At the ML-RPBE level, the (0001) surface of Ca6Co6IH2 in P-6m2 shows a sulfur adsorption energy calculated with the RPBE functional of -2.0 eV.
At the ML-RPBE level, a (110)-oriented MgTi3Po3O13 surface in Fm-3m shows a RPBE adsorption energy of CO of -0.4 eV.
According to an ML model of the study of adsorption in HSE06 (starting from r2SCAN's structures), a (110)-oriented MgV8 surface in I4/mmm has a N adsorption energy (HSE06) of -2.9 eV.
According to ML-RPBE, the (110) surface of Hg2Cr3CoSe8 in P4332 has a hydrogen adsorption energy calculated with the RPBE functional of 0.1 eV.
At the ML-RPBE level, a (011)-oriented Mg5AgIn2 surface in Imm2 shows a nitrogen adsorption energy calculated with the RPBE functional of 0.0 eV.
At the ML-RPBE level, the (110) surface of Na2ZnSn in Fm-3m shows a RPBE adsorption energy of CO of -0.2 eV.
According to ML-RPBE, a (001)-oriented Co3Nb2Au surface in P1 has a RPBE adsorption energy of OH of -0.7 eV.
According to ML-RPBE, a (12-32)-oriented W3Cl4 surface in R-3 has an oxygen adsorption energy calculated with the RPBE functional of 0.9 eV.
According to an ML model of the study of adsorption in HSE06 (starting from r2SCAN's structures), a (101)-oriented YbRu2Si2 surface in I4/mmm has a F adsorption energy (HSE06) of -2.0 eV.
According to ML-RPBE, a (10-10)-oriented Sm3CuGeS7 surface in P63 has a RPBE adsorption energy of HCOO of -0.8 eV.
At the ML-r2SCAN meta-GGA level, a (0001)-oriented Y2K2Te surface in P63/mmc shows an E_ads of NH3 (r2SCAN) of -0.7 eV.
According to ML-RPBE, a (110)-oriented Ir7S6Ge2 surface in Fd-3m has an oxygen adsorption energy calculated with the RPBE functional of 0.7 eV.
At the ML-r2SCAN meta-GGA level, the (111) surface of Mg3HfO5 in C2/m shows a F adsorption energy (r2SCAN) of 0.1 eV.
According to an ML model of the study of adsorption in HSE06 (starting from r2SCAN+rVV10's structures), a (0001)-oriented InAlTe2 surface in P3m1 has an O adsorption energy (HSE06) of 1.7 eV.
According to ML-r2SCAN meta-GGA, a (102)-oriented Pd12PtSn3 surface in P4/mmm has a H adsorption energy (r2SCAN) of -0.7 eV.
According to ML-r2SCAN meta-GGA, a (001)-oriented Pt4PdMg surface in C2/m has an E_ads of OOH (r2SCAN) of 3.9 eV.
According to an ML model of the study of adsorption in HSE06+D4 (starting from r2SCAN's structures), a (20-1)-oriented Sc4Ta2Ga3C3 surface in C2/c has an energy of adsorption of sulfur from D4-corrected HSE06 of -3.2 eV.
At the ML-RPBE level, a (110)-oriented Rh2NiGe surface in Fm-3m shows a RPBE adsorption energy of OH of 0.2 eV.
According to ML-r2SCAN meta-GGA, a (110)-oriented K2CdGeTe4 surface in I-42m has a H adsorption energy (r2SCAN) of 0.9 eV.
At the ML model of the study of adsorption in HSE06+D4 (starting from r2SCAN's structures) level, a (100)-oriented Y3FeO6 surface in Cmc21 shows an adsorption energy E_ads of CO calculated using HSE06 with the D4 dispersion correction of -0.7 eV.
At the ML-RPBE level, the (001) surface of Zr2MoAl in P4/mmm shows an oxygen adsorption energy calculated with the RPBE functional of -2.3 eV.
According to ML-r2SCAN meta-GGA, a (0001)-oriented TiVCo2Sb2 surface in R3m has a F adsorption energy (r2SCAN) of -2.3 eV.
At the ML model of the study of adsorption in HSE06 (starting from r2SCAN's structures) level, a (211)-oriented La4Bi3 surface in I-43d shows an O adsorption energy (HSE06) of -3.5 eV.
According to an ML model of the study of adsorption in HSE06+D4 (starting from r2SCAN's structures), the (10-10) surface of Y3RhIr2Sn3 in P-62m has an adsorption energy E_ads of HCOO calculated using HSE06 with the D4 dispersion correction of -3.5 eV.
At the ML model of the study of adsorption in HSE06+D4 (starting from r2SCAN's structures) level, a (301)-oriented HfRh4Pt4 surface in I4/mmm shows an energy of adsorption of hydrogen from D4-corrected HSE06 of -1.0 eV.
According to ML-r2SCAN meta-GGA, a (110)-oriented CoNi7Si8 surface in P-1 has an E_ads of OH (r2SCAN) of -1.4 eV.
According to ML-RPBE, a (102)-oriented Ti8CoOs3 surface in P4/mmm has a RPBE adsorption energy of CO of -2.9 eV.
According to ML-RPBE, the (012) surface of Al3Mn in Pmmm has a RPBE adsorption energy of OH of -1.0 eV.
At the ML-RPBE level, a (001)-oriented Na3Ce2HfS6 surface in C2/m shows a RPBE adsorption energy of CO of -0.4 eV.
According to an ML model of the study of adsorption in HSE06+D4 (starting from r2SCAN's structures), the (31-2) surface of V2Nb3C4 in C2/m has an energy of adsorption of hydrogen from D4-corrected HSE06 of -0.8 eV.
According to an ML model of the study of adsorption in HSE06 (starting from r2SCAN's structures), a (11-1)-oriented NbPd2Au15In2 surface in C2/m has an O adsorption energy (HSE06) of 0.2 eV.
At the ML-RPBE level, a (102)-oriented Sr2Ga3Si surface in Fmmm shows a RPBE adsorption energy of OH of -1.3 eV.